Estimates from a network trained on simulations for known or invented materials (not calculations).

Compound	Space group	Case	Method	Work function [eV]
cubic In₃Rh intermetallic	#225	(331)-oriented surface	ML-r²SCAN	4.1
tetragonal CaZnGa₃ intermetallic	#107	(110)-oriented surface	ML-r²SCAN	3.9